This document contains no calculations or measurements, only machine-learned estimates of what each named method would give. Some random noise has been added.

Note that the surrogate r2SCAN separation energy per unit area (after relaxation, impurity kept on the side that minimizes the energy) for the Ir(001)/LiF(110) (rock salt structure) interface after the addition of an amount of H equivalent to 1/4 ML (remark: not checked against measurements) is 0.1 J/m².
For the interface between TiN(001) and VB(111) (CrB structure) containing H at 0.58 monolayer coverage (remark: not checked against measurements), the surrogate r2SCAN work of separation after relaxation is about 0.0 J/m².
For the pair binding strength (energy by which the neutral pair lies below its separate neutral constituents) for one Mo atom in place of a host W atom immediately neighbouring the Co interstitial in bulk 2H-WS2, the surrogate HSE06 value is about 1.0 eV.
Method: surrogate HSE06; property: binding energy; structure: the 1NN complex of the Pd_W substitutional defect with the Te_Se substitutional defect in bulk 2H-WSe2 (remark: all defects neutral); value: about 0.5 eV.
In the surrogate r2SCAN description of the Rh(111)-on-rutile-type MgF2(101) interface carrying 4.9 H atoms per square nanometre (remark: not checked against measurements), the relaxed work of separation (cost per unit area of detaching the film, with the impurity on the more favourable face) is about 0.2 J/m2.
Density functional theory with surrogate r2SCAN puts the interface segregation energy (lowest-energy interface site minus semiconductor bulk site) for an interface between Ba and Si(001) containing the Ag interstitial (remark: an idealized interface) at about -3.38 eV.
As for TaN(10-11) (ε-TaN structure) coated with Y(0001), with S at 0.83 monolayer coverage at the boundary (remark: not checked against measurements), the work of separation (relaxed, with the impurity staying on whichever surface gives the lower energy) with surrogate r2SCAN comes out at 2.2 J/m².
Density functional theory with surrogate HSE06 puts the binding energy (separated minus paired, all defects neutral) for the 1NN complex of the Be-on-Si substitution with Mg at a site normally held by Ge in SiGe at 0.9 eV.
